Machine-learning estimates, not calculations

Silver on the carbon site next to substitutional fluorine on the carbon sublattice in 4H-SiC was studied in ML-predicted HSE06 (remark: shallow levels aren't counted), where its transition level above valence band (+3/+2) equals 0.14 eV. Silicon replacing a strontium atom beside substitutional carbon on the oxygen sublattice in tetragonal SrTiO3 was studied in ML-predicted HSE06 (remark: shallow levels aren't counted), where its transition level above valence band (+6/+4) equals 2.54 eV. Within surrogate HSE06, one Ca atom in place of a host Zr atom immediately neighbouring P occupying one Zr site in monoclinic ZrO2 (remark: shallow levels aren't counted) is found to have a location of ε(+1/-1) above the valence band edge of 1.32 eV. Na on Si's site next to interstitial F in α-quartz SiO2 was studied in estimated HSE06 (remark: shallow levels aren't counted), where its ε(-3/-4) referenced to the valence band edge equals 4.9 eV.